Predictions of a model fitted to DFT for possibly hypothetical materials

## Fe₃Si₂ (R3̄m), (0001)-oriented surface
ML-r2SCAN results
surface energy σ: 1.84 J/m2

## Sc₂ZnSiSe₄ (Pmn2₁)
ML-DD-r²SCANH with spin-orbit coupling results
estimated band gap: 0.95 eV

## NaLiMn₅CuAu₄In₂₀ (Cm)
ML-r2SCAN results
formation energy per atom: -0.14 eV per atom

## Fe₁₄AsPbW₇ (P3m1)
ML-r²SCAN, from the Fermi surface results
directionally averaged Drude plasma energy: 1.99 eV

## NaBr(110)/CdCN₂(011̄2) interface
ML-r²SCAN+rVV10 with HSE06 band edges results
valence-band edge of NaBr above that of CdCN₂: -1.18 eV

## h-BN monolayer contacted by NbS₂
ML-r²SCAN+rVV10 with HSE06 band edges results
remark: this method failed a lab check
n-type barrier height: 3.93 eV

## Sr₅SeS₄ (Immm)
ML-r²SCAN+rVV10 results
electron band mass: 0.42 m_0

## Ti₂Rh₂In₃ (P2₁/m)
ML-r2SCAN results
intraband plasma frequency: 2.55 eV

## Na₅WSbSe₈ (I4̄m2), 300 K
ML-r²SCAN+rVV10 results
lattice thermal conductivity κ_pure of isotopically pure material: 0.37 W/(m K)

## amorphous Fe₀.₄₈Co₀.₃₇Mg₀.₀₈B₀.₀₇
ML-r2SCAN results
remark: a learned potential made the glass
density ρ: 7.30 g/cc

## La₂Si₂O₇(011)/Y₂Ge₂O₇(001) interface
ML-r²SCAN+rVV10 with HSE06 band edges results
valence-band edge of La₂Si₂O₇ above that of Y₂Ge₂O₇: 0.82 eV

## YIr₂W (Imm2)
ML-r2SCAN results
remark: without LO-TO splitting
highest Γ-point phonon frequency: 238 1/cm

## Nb₃Pt(111) grown on ScAl₃(111), fit 4
ML-r²SCAN+rVV10 results
remark: this method failed a lab check
work per unit area to separate the interface into two free surfaces: 3.53 J/m2

## Y₁₀Al₃Ni₁₀Ge₂ (Immm)
ML-r2SCAN results
modulus of elasticity in shear: 37.2 GPa

## Nb₂Pt₄P₃ (P6̄2m)
ML-r²SCAN+rVV10 results
formation energy per atom: -0.67 eV per atom

## Sr₄Si₁₆Ge₃Pt₉ (Pmmm), (2 1 2)-oriented surface
ML-r2SCAN results
surface energy σ: 1.19 J/m2

## MgIn₂S₄ (I4̄), (1 0 0)-oriented surface
ML-r2SCAN results
VBM depth below vacuum: 6.56 eV

## BaZn₃Ga₃CoAu₄ (Pmm2)
ML-r2SCAN results
intraband plasma frequency: 3.81 eV

## ScV₂Pt₃C₄ (Pm)
ML-r2SCAN results
modulus of elasticity in shear: 99 GPa

## Sr₂NiWO₆ (I4/m)
ML-r²SCAN+U and HSE06 results
ε_inf: 4.30

## Cs₂PtBr₆ (Fm3̄m)
ML-r²SCAN+rVV10 results
incompressibility: 15.9 GPa

## EuAuN₂ (P4/nmm)
ML-r²SCAN+rVV10 results
intraband plasma frequency: 2.58 eV

## a-Si–Al–P–O (27.2 at.% Si, 4 at.% Al, 2.4 at.% P and 66.4 at.% O)
ML-r²SCAN+rVV10 results
remark: a learned potential made the glass
density ρ: 2.27 g/cc

## C15H18N2O2 (P1), (101) surface
ML-r2SCAN results
VBM depth below vacuum: 5.48 eV

## LaAg₃Ga₅ (Cmcm)
ML-revTPSS results
estimated band gap: 0.00 eV

## amorphous Te₀.₈₂Ti₀.₁₈Ox
ML-r²SCAN+rVV10 results
remark: a learned potential made the glass
density ρ: 5.31 g/cc

## WMg on amorphous SiO2
ML-r2SCAN results
remark: a learned potential made the glass
unrelaxed W_sep: 1.38 J/m2

## Sr₃SiSe₅ (Pnma)
ML-r²SCAN+rVV10 results
electron band mass: 0.82 m_0

## MgHf₂₃O₄₀ (Cm)
ML-r²SCAN+U results
estimated band gap: 1.13 eV

## Sn₂Sb₂O₉ (Cmmm)
ML-HSE06 results
estimated band gap: 2.44 eV

## Mg₂CdTeS₂ (Cmc2₁), migration of the Mg vacancy, ion charge: 2, path: the easiest
ML-r²SCAN+rVV10 on a learned potential's paths results
diffusion barrier: 0.71 eV

## Tl₈PbInTe₆ (I4/m)
ML-HSE06 results
estimated band gap: 0.00 eV